Estimated by a model fitted to DFT

crystal & functional & remark & work of separation per unit area [J/m2] \\
\hline
Fm-3m Al(110) on P63/mmc RhTe(10-10) & estimated r2SCAN+rVV10 & - & 1.7 \\
BaSiF$_6$(11$\bar{2}$0) [R$\bar{3}$m] deposited on Te$_2$SO$_7$(010) [Pmn2$_1$] & estimated r2SCAN+rVV10 & - & 0.2 \\
MoO$_3$(100) [Pnma] deposited on MnSe(100) [Fm$\bar{3}$m] & estimated r2SCAN+rVV10 & - & 0.8 \\
CuAlS$_2$(110) [I$\bar{4}$2d] deposited on InTaO$_4$(010) [P2/c] & estimated r2SCAN+rVV10 & - & 1.2 \\
HfB$_2$(11$\bar{2}$0) [P6/mmm] deposited on Au(110) [Fm$\bar{3}$m] & estimated r2SCAN+rVV10 & - & 3.2 \\
NbSe$_2$(0001) [P6$_3$/mmc] deposited on GeTe(11$\bar{2}$0) [R3m] & estimated r2SCAN+rVV10 & this method failed a lab check: work of separation & 0.4 \\
SrGa$_2$Te$_4$(010) [Cccm] deposited on TiO$_2$(110) [P4$_2$/mnm] & estimated r2SCAN+rVV10 & - & 0.5 \\
Pd(111) [Fm$\bar{3}$m] deposited on Ti(10$\bar{1}$1) [P6$_3$/mmc] & estimated r2SCAN+rVV10 & - & 5.5 \\
AuSn(10$\bar{1}$1) [P6$_3$/mmc] deposited on Bi$_4$Se$_3$(0001) [R$\bar{3}$m] & estimated r2SCAN+rVV10 & - & 0.7 \\
Co(10$\bar{1}$0) [P6$_3$/mmc] deposited on LuMg(111) [Pm$\bar{3}$m] & estimated r2SCAN+rVV10 & - & 3.4 \\
ScSe(100) [Fm$\bar{3}$m] deposited on PtSi(011) [Pnma] & estimated r2SCAN+rVV10 & - & 1.8 \\
Ni$_3$Sn$_4$(001) [C2/m] deposited on La$_2$O$_2$Se(0001) [P$\bar{3}$m1] & estimated r2SCAN+rVV10 & this method failed a lab check: work of separation & 0.8 \\
Mo$_3$B$_2$(100) [P4/mbm] deposited on Cu$_3$AsS$_4$(110) [Pmn2$_1$] & estimated r2SCAN+rVV10 & this method failed a lab check: work of separation & 3 \\
PtSn$_2$(111) [Fm$\bar{3}$m] deposited on OsAl$_2$(110) [I4/mmm] & estimated r2SCAN+rVV10 & this method failed a lab check: work of separation & 2.2 \\
Nb$_3$Si$_2$(100) [P4/mbm] deposited on PtSb(10$\bar{1}$0) [P6$_3$/mmc] & estimated r2SCAN+rVV10 & - & 2.5 \\
I4/mcm Ta5Si3(110) on Fm-3m Rb2PbCl6(110) & estimated r2SCAN+rVV10 & this method failed a lab check: work of separation & 2.3 \\
Ta$_3$B$_2$(110) [P4/mbm] deposited on HfB$_2$(10$\bar{1}$1) [P6/mmm] & estimated r2SCAN+rVV10 & - & 5.1 \\
TiIr$_3$(100) [Pm$\bar{3}$m] deposited on YSi$_2$(101) [I4$_1$/amd] & estimated r2SCAN+rVV10 & - & 5.1 \\
Al(110) [Fm$\bar{3}$m] deposited on PdCoO$_2$(0001) [R$\bar{3}$m] & estimated r2SCAN+rVV10 & - & 4.9 \\
PdGa(100) [P2$_1$3] deposited on LiC(101) [Immm] & estimated r2SCAN+rVV10 & this method failed a lab check: work of separation & 0.7 \\
Ta(110) [Im$\bar{3}$m] deposited on TiB(210) [Pnma] & estimated r2SCAN+rVV10 & - & 4.7 \\
Rh(100) [Fm$\bar{3}$m] deposited on SrHg(100) [Pm$\bar{3}$m] & estimated r2SCAN+rVV10 & - & 3 \\
P63/mmc Ta2AlC(0001) on Pnma Sr2Si(100) & estimated r2SCAN+rVV10 & this method failed a lab check: work of separation & 1.4 \\
Pm-3m Ti3InN(111) on Pm-3m HoMg(110) & estimated r2SCAN+rVV10 & - & 2.7 \\